Approximate values from a learned model for materials that may not exist.

ML-DFT (r2SCAN) gives a dilute Ge solute in W in Pm-3n a heat of solution from its element of 0.83 eV.
ML-r²SCAN+rVV10 gives the ML antimonene/Ag(110) interface a unrelaxed work of separation of 0.91 J/m².
ML-r²SCAN+rVV10 predicts that the (100) surface of cubic Cs2TeCl6 (cesium hexachlorotellurate(IV)) in Fm-3m has an ionization energy of 5.72 eV.
ML-DFT (r2SCAN) gives Ca2Cu2Si in P63/mmc a shear modulus of 26.9 GPa.